| Compound | Space group | Method | Interband ε2 (3 eV) |
|---|---|---|---|
| Pd5Au | Cmmm, no. 65 | ML-r2SCAN meta-GGA | 9.6 |
| Na2Mn7Te7As5 | P6_3/mmc, no. 194 | ML-r2SCAN+rVV10 | 10.9 |
| LaPd4Si2 | Cmmm, no. 65 | ML-r2SCAN meta-GGA | 9.7 |
| NbRh2Zn | P4/mmm, no. 123 | ML-r2SCAN meta-GGA | 21.2 |